{"formula": "interface of InGaAs (37.5% In) with InP (substrate: GaAs(110))", "xc": "ML-HSE06 with spin–orbit coupling", "remark": "this method failed a lab check", "conduction-band edge of the second layer above that of the first layer [eV]": 0.2}
{"formula": "interface of In0.25Ga0.75As0.6875Sb0.3125 with In0.125Al0.625Ga0.25As0.5Sb0.5 (substrate: InP(001))", "xc": "ML-HSE06 with spin–orbit coupling", "remark": "this method failed a lab check", "conduction-band edge of the second layer above that of the first layer [eV]": 0.8}
{"formula": "interface of GaAsP (31.25% P) with HgMgS (6.25% Hg) (substrate: ZnSe(001))", "xc": "ML-HSE06 with spin–orbit coupling", "remark": "this method failed a lab check", "conduction-band edge of the second layer above that of the first layer [eV]": 0.0}
{"formula": "interface of InAsSb (12.5% Sb) with AlAsSb (37.5% Sb) (substrate: InAs(110))", "xc": "ML-HSE06 with spin–orbit coupling", "remark": "this method failed a lab check", "conduction-band edge of the second layer above that of the first layer [eV]": 1.0}
{"formula": "Al0.4375Ga0.5625As/Al0.875Ga0.125Sb on GaAs(001)", "xc": "ML-HSE06 with spin–orbit coupling", "remark": "this method failed a lab check", "conduction-band edge of the second layer above that of the first layer [eV]": -0.4}
{"formula": "interface of SiGe (12.5% Ge) with SiGe (96.875% Ge) (substrate: Si0.4375Ge0.5625(001))", "xc": "ML-HSE06 with spin–orbit coupling", "remark": "this method failed a lab check", "conduction-band edge of the second layer above that of the first layer [eV]": 0.6}
{"formula": "interface of InAsSb (50% Sb) with InAs (substrate: InP(001))", "xc": "ML-HSE06 with spin–orbit coupling", "remark": "this method failed a lab check", "conduction-band edge of the second layer above that of the first layer [eV]": -0.3}
{"formula": "interface of Hg0.25Zn0.75S0.0625Te0.9375 with Hg0.5Cd0.375Mg0.125S0.5625Te0.4375 (substrate: InAs(110))", "xc": "ML-HSE06 with spin–orbit coupling", "remark": "this method failed a lab check", "conduction-band edge of the second layer above that of the first layer [eV]": -0.9}
{"formula": "interface of In0.3125Ga0.6875As0.125Sb0.875 with GaAsSb (93.75% Sb) (substrate: InP(001))", "xc": "ML-HSE06 with spin–orbit coupling", "remark": "this method failed a lab check", "conduction-band edge of the second layer above that of the first layer [eV]": 0.2}
{"formula": "CdS0.875Te0.125/CdS0.4375Se0.5625 on Al0.625Ga0.375As(001)", "xc": "ML-HSE06 with spin–orbit coupling", "remark": "this method failed a lab check", "conduction-band edge of the second layer above that of the first layer [eV]": -0.1}
{"formula": "interface of Ge with SiSn (6.25% Sn) (substrate: Ge(110))", "xc": "ML-HSE06 with spin–orbit coupling", "remark": "this method failed a lab check", "conduction-band edge of the second layer above that of the first layer [eV]": -0.4}
{"formula": "interface of In0.1875Al0.125Ga0.6875As0.625P0.375 with InGaAs (12.5% In) (substrate: GaAs(001))", "xc": "ML-HSE06 with spin–orbit coupling", "remark": "this method failed a lab check", "conduction-band edge of the second layer above that of the first layer [eV]": -0.3}